Rough figures, taken from calculations and perturbed at random

| Crystal | Case | Method | Transition level below conduction band (+1/0) [eV] |
|---|---|---|---|
| baddeleyite-type hafnium oxide | niobium substitutional on hafnium paired with a silicon substitutional on hafnium | approximate HSE06 | 1.65 |